Predictions of a model fitted to DFT for possibly hypothetical materials:

We ran ML-r2SCAN on Fr2YbF6 (space group P-62m, No. 189) and found that its hyperbolic window width is 0.04 eV.

We ran ML-r2SCAN on SrPrAgSe2S (space group Cmcm, No. 63) and found that its phonon free energy at 600 K is -202 meV atom⁻¹.

When Pd2AuTe3 (space group P-3m1) is calculated with ML-r2SCAN, the elastic constant C44 is 19 GPa.

When MgTi3C2 (space group P63/mmc) is calculated with ML-r2SCAN, the B/G ratio is 1.9.